# Estimates from a network trained on simulations for possibly hypothetical materials (not calculations)

With ML-GW (G0W0 from r2SCAN), we obtain for IrAs3O9 (P-1) an estimated minimum vertical band gap in the presence of SOC of 3.2 eV.

With ML-HSE, we obtain for KTiIO$_{6}$ (P312) an estimated minimum vertical band gap in the presence of SOC of 3.8 eV.

With ML-r²SCAN, we obtain for TiNbSbO$_{6}$ (C2) an estimated minimum vertical band gap in the presence of SOC of 2.5 eV.

Calculations on Pb$_{3}$FeS$_{4}$ (P$\bar{4}$3m) with ML-HSE yield an estimated minimum vertical band gap in the presence of SOC of 1.5 eV.

Calculations on NaBi(CO$_{3}$)$_{2}$ (Pmc2$_{1}$) with ML-r²SCAN yield an estimated minimum vertical band gap in the presence of SOC of 3.5 eV.

Calculations on AlNbMoO$_{7}$ (P2$_{1}$/m) with ML-r²SCAN yield an estimated minimum vertical band gap in the presence of SOC of 2.7 eV.

With ML-GW (G0W0 from r2SCAN), we obtain for Sr$_{2}$Ge$_{2}$S$_{3}$O$_{3}$ (Cc) an estimated minimum vertical band gap in the presence of SOC of 5.0 eV.

Calculations on KBaRhH6 (F-43m) with ML-r²SCAN yield an estimated minimum vertical band gap in the presence of SOC of 3.2 eV.

Calculations on RaMg$_{2}$Sb$_{2}$ (P$\bar{3}$m1) with ML-GW (G0W0 from r2SCAN) yield an estimated minimum vertical band gap in the presence of SOC of 2.0 eV.

With ML-HSE, we obtain for AgVPoO5 (P21/c) an estimated minimum vertical band gap in the presence of SOC of 3.4 eV.

Calculations on MgSiSbP (P$\bar{3}$m1) with ML-HSE yield an estimated minimum vertical band gap in the presence of SOC of 0.9 eV.

With ML-HSE, we obtain for Mg2Sb2S5 (P-3m1) an estimated minimum vertical band gap in the presence of SOC of 1.3 eV.

With ML-r2SCAN+rVV10, we obtain for Ni2ScSb(OH)12 (P-3) an estimated minimum vertical band gap in the presence of SOC of 3.0 eV.

Calculations on Rb$_{2}$Li$_{2}$PbO$_{4}$ (Pna2$_{1}$) with ML-HSE yield an estimated minimum vertical band gap in the presence of SOC of 3.1 eV.

Calculations on Na$_{2}$TlInSe$_{4}$ (I$\bar{4}$) with ML-r2SCAN+rVV10 yield an estimated minimum vertical band gap in the presence of SOC of 1.3 eV.

With ML-r²SCAN, we obtain for Na3BiO3 (I-43m) an estimated minimum vertical band gap in the presence of SOC of 3.2 eV.

With ML-r2SCAN+rVV10, we obtain for BiSbTe$_{4}$Se$_{4}$S (R3m) an estimated minimum vertical band gap in the presence of SOC of 0.3 eV.

With ML-r²SCAN, we obtain for Na$_{2}$V$_{7}$PO$_{21}$ (Cmc2$_{1}$) an estimated minimum vertical band gap in the presence of SOC of 2.3 eV.

With ML-r2SCAN+rVV10, we obtain for UGa2SrCl8 (P2/m) an estimated minimum vertical band gap in the presence of SOC of 0.9 eV.

Calculations on NaSr$_{4}$AgSb$_{2}$O$_{12}$ (P2$_{1}$/m) with ML-HSE yield an estimated minimum vertical band gap in the presence of SOC of 2.2 eV.

With ML-HSE, we obtain for Cs$_{2}$Rb$_{2}$BeBi$_{2}$ (R$\bar{3}$m) an estimated minimum vertical band gap in the presence of SOC of 0.9 eV.

Calculations on SrBi$_{3}$O$_{4}$Br$_{3}$ (I4mm) with ML-r2SCAN+rVV10 yield an estimated minimum vertical band gap in the presence of SOC of 1.3 eV.

Calculations on YF$_{3}$ (I222) with ML-r²SCAN yield an estimated minimum vertical band gap in the presence of SOC of 8.1 eV.

With ML-GW (G0W0 from r2SCAN), we obtain for IrI3O9 (P-1) an estimated minimum vertical band gap in the presence of SOC of 2.6 eV.

Calculations on Rb$_{3}$Al$_{2}$Sb$_{3}$ (Cmcm) with ML-r2SCAN+rVV10 yield an estimated minimum vertical band gap in the presence of SOC of 0.9 eV.

With ML-r2SCAN+rVV10, we obtain for Te(BO$_{3}$)$_{2}$ (P1) an estimated minimum vertical band gap in the presence of SOC of 3.7 eV.

Calculations on Sc$_{4}$Mn$_{3}$Bi$_{8}$S$_{21}$ (P4bm) with ML-r2SCAN+rVV10 yield an estimated minimum vertical band gap in the presence of SOC of 0.7 eV.

With ML-HSE, we obtain for MgAg$_{2}$Bi$_{2}$F$_{15}$ (P2/m) an estimated minimum vertical band gap in the presence of SOC of 1.9 eV.

With ML-r2SCAN+rVV10, we obtain for Ba$_{4}$NpS$_{6}$ (P2$_{1}$) an estimated minimum vertical band gap in the presence of SOC of 1.2 eV.

Calculations on GeS$_{2}$ (Fdd2) with ML-HSE yield an estimated minimum vertical band gap in the presence of SOC of 3.6 eV.

With ML-r2SCAN+rVV10, we obtain for NaGe$_{3}$SbTe$_{5}$ (R3m) an estimated minimum vertical band gap in the presence of SOC of 0.7 eV.

With ML-HSE, we obtain for K$_{7}$BaY$_{2}$B$_{15}$O$_{30}$ (R32) an estimated minimum vertical band gap in the presence of SOC of 6.1 eV.